GaMo3Se4S3 (Pc)
functional: ML-r2SCAN+rVV10
elastic constant C13: 22 GPa

Ti5WCr2 (P1)
functional: ML-r²SCAN
elastic constant C13: 76 GPa

HfZr4ZnGa3Bi (P4/mmm)
functional: ML-r²SCAN
elastic constant C13: 77 GPa

ScTi2B6 (R-3m)
functional: ML-r²SCAN
elastic constant C13: 89 GPa

CaIn3GaAg6 (R-3m)
functional: ML-r²SCAN
elastic constant C13: 47 GPa

CaLaMg2Re2 (P-3m1)
functional: ML-r²SCAN
elastic constant C13: 26 GPa

C16H6O10Si2 (Pm)
functional: ML-r2SCAN+rVV10
elastic constant C13: 13 GPa

TaCo2Sn6 (C222)
functional: ML-r²SCAN
elastic constant C13: 57 GPa

KNaNi2O5F5 (P21/c)
functional: ML-r²SCAN
elastic constant C13: 22 GPa

AlFeSiP2 (I-42d)
functional: ML-r²SCAN
elastic constant C13: 78 GPa

Mg2PtSi2 (C2/m)
functional: ML-r²SCAN
elastic constant C13: 70 GPa

CaCoIr2Ga4 (R-3m)
functional: ML-r²SCAN
elastic constant C13: 52 GPa

Zr8C5 (C2/m)
functional: ML-r²SCAN
elastic constant C13: 85 GPa

Zr4Al11Si (Pmmm)
functional: ML-r²SCAN
elastic constant C13: 56 GPa

UAu2Si2 (I4/mmm)
functional: ML-r²SCAN
elastic constant C13: 101 GPa

Ba3Ga(BO3)3 (R-3)
functional: ML-r2SCAN+U
elastic constant C13: 62 GPa